{"compound": "C₁₂H₁₆N₄Na", "space_group": "C2/c", "method": "ML-r²SCAN+rVV10", "estimated dE_g^dir/d ln V [eV]": 0.34}
{"compound": "SrMgV₂NiAs₂O₁₂", "space_group": "C2", "method": "ML-r²SCAN+U", "estimated dE_g^dir/d ln V [eV]": 0.52}